Machine-learning estimates, not calculations

Ta6S(10-1) on Na(111)
functional: estimated r²SCAN+rVV10
work per unit area to separate the interface into two free surfaces: 1.15 J/m²

Pb(111) on tetragonal PbTiO3(210)
functional: estimated r²SCAN+rVV10
remark: this method failed a lab check: work of separation
work per unit area to separate the interface into two free surfaces: 0.76 J/m²

Dy(10-11) on Ta2AlC(0001)
functional: estimated r²SCAN+rVV10
work per unit area to separate the interface into two free surfaces: 3.44 J/m²

DyH2(110) on Nb3Te4(10-10)
functional: estimated r²SCAN+rVV10
work per unit area to separate the interface into two free surfaces: 1.54 J/m²